Crystal & Symmetry & Theory & Interband part of Im ε(ω) at a photon energy of 0.75 eV \\
\hline
Cu4Ni2Sn3Hg3S9O3 & I4mm & ML-DFT-r2SCAN & 6.3 \\